ML estimates for possibly hypothetical materials:

Mg2InSbTe2 [No. 186] by ML-r²SCAN+rVV10 -> CBM effective mass 0.18 m_0
Cs2Li2As2Se6 [C2/m] by ML-r²SCAN+rVV10 -> CBM effective mass 0.6 m_0
BeTiNi2Sb2 [No. 122] by ML-r2SCAN meta-GGA -> CBM effective mass 1.1 m_0
C16H22O14P4Pr2 [No. 2] by ML-r²SCAN+rVV10 -> CBM effective mass 4 m_0
Mg8Sn7GeS16 [No. 14] by ML-r2SCAN meta-GGA -> CBM effective mass 0.4 m_0
Ba5Na3In3P10 [Cmce] by ML-r²SCAN+rVV10 -> CBM effective mass 0.9 m_0
C7H5N4Tl [No. 15] by ML-r²SCAN+rVV10 -> CBM effective mass 4 m_0
CaNbWO6 [Pc] by ML-r²SCAN+U -> CBM effective mass 1.9 m_0